Source of all values: a machine-learned model estimating the named method's output, not calculations or measurements. Some random noise has been added.

The predicted binding energy for substitutional Nb on the Si site and Fe on the Ge sublattice side by side in SiGe (F-43m) (remark: all defects neutral), using estimated HSE06, is 2.7 eV.
What does estimated r2SCAN give for the minimum segregation energy (interface minus semiconductor interior, at the most favourable site) of the Ni_i defect at the interface that Si(001) forms with NbNi3 (remark: an idealized interface)? about -1.52 eV.
Modelling Al on a host lattice site at the interface that Ge(110) forms with Ca2In (remark: an idealized interface) with estimated r2SCAN, one finds that the interfacial segregation energy is -0.5 eV.
Estimated r2SCAN | Mn at an interstitial site at the interface of amorphous Y0.8Sr0.2O1.4 on Si(001) (remark: an idealized interface; a learned potential made the glass) | solute segregation energy (energy with the dopant at its preferred interface site less that with it in the semiconductor) | 1.0 eV
